Approximate values from a learned model:

crystal; space group; system; method; remark; charge-state transition level (0/-1) referenced to the VBM [eV]
ordered Cd₀.₇₅Zn₀.₂₅Se; I4̄2m; Zn-site Li; ML-r2SCAN+rVV10 with HSE06 band edges; further charges may be stable; 0.07
AuIrS₂F₂₂; R3̄; F vacancy; ML-r2SCAN with HSE06 band edges; further charges may be stable; 2.58
Ag2PSe3; P212121; As on Se's site; ML-HSE06 hybrid DFT; further charges may be stable; 0.73
Bi₂Mg₂Ca; P3̄m1; Mg-site Fe; ML-r2SCAN+rVV10 with HSE06 band edges; further charges may be stable; 0.67
ordered CdSe₀.₂₅S₀.₇₅; Pmn2₁; S-site Br; ML-r2SCAN+rVV10 with HSE06 band edges; further charges may be stable; 2.36
ScAl₃O₆; P1̄; O self-interstitial; ML-DD-RSH-CAM; further charges may be stable; 4.15
SnCdSbP; Cc; Cd-site Cu; ML-DD-RSH-CAM; further charges may be stable; 0.00
In3AlP4; P-43m; Mg on In's site; ML-r2SCAN with HSE06 band edges; further charges may be stable; 0.07